Estimates, from a fitted model

Each compound, then its ML-estimated highest phonon frequency [cm-1]
LiAg3(MnO3)2 = 674
Ba2Bi0.03Nd0.97PO6 [Fm-3m, No. 225] = 928
HfGe2Se6 = 303
Se(FeC3)4 = 1452
Ca3Sn3PbF20 = 609
NdTaCr3Te6O19 = 846
SiC0.98O0.02 = 878
Rb2TeBr4 = 190
BaNiBi2O5 [Immm, No. 71] = 687
K0.04Li0.96EuSb = 270
SrCuHgO3 = 616
Cu3SeO3F = 730
Sr2Cu7P6O24 = 1155
Sr0.38TbCa3.62B3O10 = 1312
Sn1.03Te0.95O0.05 = 71.9
In4Bi2O9 = 709